ML estimates for possibly hypothetical materials:

| Formula | Space group | Method | Estimated energy band gap [eV] |
|---|---|---|---|
| RhPdZrHf | F-43m | ML-r2SCAN meta-GGA | 0.00 |